Q: What does ML-r²SCAN+rVV10 give for LaGe3 [Cmcm]?
A: The E_f is -0.53 eV/atom.

Q: What does ML-DFT (r2SCAN) give for BaMg3Sn9 [P2/m]?
A: The E_f is -0.14 eV/atom.

Q: What does ML-DFT (r2SCAN) give for Ag12As4S13 [I-43m]?
A: The E_f is -0.12 eV/atom.

Task: estimate the ML-r²SCAN+U result for AmInFe2Pt2O10 [Cm].
Answer: E_f -1.60 eV/atom

Q: What does ML-DFT (r2SCAN) give for Pt7ZnIn2Bi2 [I4/mmm]?
A: The E_f is -0.37 eV/atom.

Q: What does ML-DFT (r2SCAN) give for Fe2CoB [Pnma]?
A: The E_f is -0.12 eV/atom.

Task: estimate the ML-DFT (r2SCAN) result for NiSb7PdPt [P-3].
Answer: E_f -0.27 eV/atom

Task: estimate the ML-DFT (r2SCAN) result for YCo2B6 [Immm].
Answer: E_f -0.44 eV/atom

Q: What does ML-DFT (r2SCAN) give for Zn6La2S9 [P-31m]?
A: The E_f is -1.28 eV/atom.

Task: estimate the ML-HSE06+D3 result for Ag2CdSiSe3S [I-4].
Answer: E_f -0.46 eV/atom

Task: estimate the ML-DFT (r2SCAN) result for CsHgN [C2/m].
Answer: E_f -0.18 eV/atom

Q: What does ML-DFT (r2SCAN) give for Ti3Ag2Ge3 [P21/c]?
A: The E_f is -0.36 eV/atom.